formula  symmetry  system  functional  remark  (0/+) CTL above the VBM [eV]
LaS2  Pnma  interstitial H  ML-r2SCAN with HSE06 band edges  further charges may be stable  1.32
Mg3ZnSe4  P-43m  Al on Mg's site  ML-DD-RSH-CAM  further charges may be stable  4.01
Zn2Ti7O16  Fmm2  interstitial O  ML-DFT-HSE06  further charges may be stable  1.25
TbSF  P4/nmm  Ta on Tb's site  ML-DFT-HSE06  further charges may be stable; 4f levels left out  1.65
Zn2CdHgS4  I-42m, No. 121  S antisite on the Cd site (SCd)  ML-DFT-HSE06  further charges may be stable  0.74
Sn12Mo3WO24  R3  Cl on O's site  ML-PBE0  further charges may be stable  1.29
BaCd3Te4  P-43m  Te on Cd's site  ML-DFT-HSE06  further charges may be stable  0.48
SrIn2S4  Fddd  Ni on In's site  ML-r2SCAN+rVV10 with HSE06 band edges  further charges may be stable  0.41
AlCdPSe  R3m, No. 160  Se antisite on the P site (SeP)  ML-r2SCAN+rVV10 with HSE06 band edges  further charges may be stable  2.42
SnO  F-43m  interstitial Sn  ML-r2SCAN with HSE06 band edges  further charges may be stable  0.97
TiZrPb2O6  P4mm, No. 99  O-site Br (BrO)  ML-DFT-HSE06  further charges may be stable  2.86
In2AgPSe2  I-4m2, No. 119  Ag-site Sr (SrAg)  ML-DFT-HSE06  further charges may be stable  0.85